Surrogate-model predictions

tetragonal Pt2Si (100) with a tetragonal Ta2B (001) overlayer by ML-estimated r2SCAN+rVV10 => work of separation 4.6 J/m²
face-centered cubic Pd (110) with an orthorhombic Cr3C2 (100) overlayer by ML-estimated r2SCAN+rVV10 => work of separation 4.7 J/m²
monoclinic SrGa4O7 (001) with a cubic Ca3SnO (110) overlayer by ML-estimated r2SCAN+rVV10 => work of separation 2.2 J/m²
tetragonal Bi2O2Se (112) with a simple cubic Po (100) overlayer by ML-estimated r2SCAN+rVV10 (remark: this method failed a lab check: work of separation) => work of separation 0.5 J/m²
cubic V3Sb (110) with a cubic TiRu (110) overlayer by ML-estimated r2SCAN+rVV10 => work of separation 4.7 J/m²
Pm-3m ScPt3(111) on P63/mmc Zr2InN(0001) by ML-estimated r2SCAN+rVV10 => work of separation 4.7 J/m²
hexagonal BaNiO3 (10-10) with a body-centered cubic Mo (110) overlayer by ML-estimated r2SCAN+rVV10 (remark: this method failed a lab check: work of separation) => work of separation 2.1 J/m²
rhombohedral RbErS2 (0001) with a cubic BaZrO3 (100) overlayer by ML-estimated r2SCAN+rVV10 => work of separation 0.4 J/m²
cubic LaB6 (111) with a hexagonal FeSn (10-10) overlayer by ML-estimated r2SCAN+rVV10 => work of separation 1.6 J/m²
R-3m SrSn2As2(0001) on Pm-3m YZn(100) by ML-estimated r2SCAN+rVV10 => work of separation 1.6 J/m²
rhombohedral Ca2PI (10-14) with a tetragonal Sn (110) overlayer by ML-estimated r2SCAN+rVV10 (remark: this method failed a lab check: work of separation) => work of separation 0.7 J/m²
orthorhombic BaCeO3 (001) with a SiC (110) [F-43m] overlayer by ML-estimated r2SCAN+rVV10 => work of separation 2.3 J/m²
hexagonal Sc2O2S (0001) with a cubic ZnTe (110) overlayer by ML-estimated r2SCAN+rVV10 => work of separation 0.2 J/m²
cubic MgSe (100) with a hexagonal Ti2InN (0001) overlayer by ML-estimated r2SCAN+rVV10 (remark: this method failed a lab check: work of separation) => work of separation 2 J/m²
α-Ta (111) with a rhombohedral Pt3Te4 (0001) overlayer by ML-estimated r2SCAN+rVV10 => work of separation 2.3 J/m²
orthorhombic NbB (001) with a FeB-type ZrGe (110) overlayer by ML-estimated r2SCAN+rVV10 => work of separation 3.6 J/m²